Estimates, from a fitted model

Columns: ML-estimated bandgap [eV]; ML-estimated Debye temperature [K]
Dy$_2$Se$_3$ (dysprosium(III) selenide), 1.8, 230
Cu$_{0.05}$Ag$_{0.95}$F$_2$, 2.0, 240
Rb$_2$IrBr$_4$I$_2$ (Fm$\bar{3}$m), 1.6, 110
Sr$_2$Zn$_{0.7}$Cd$_{0.3}$Te$_3$ (Pnma), 2.0, 190
GeBi$_2$S$_4$, 1.0, 200
SrMo2S2O10.9N0.1, 2.7, 330
Cs$_2$MnSe$_8$Sn$_3$, 1.7, 150
Li8Be5Ga6O18, 5.9, 630